# Output of a DFT surrogate

ML-DFT-r2SCAN run on MnGe (manganese monogermanide) [Pnma] finished: universal anisotropy index = 0.60